Compound	Symmetry	Functional	Cohesive energy [eV/atom]
LuAlFeCoO6	R3, #146	ML-r2SCAN meta-GGA	6.0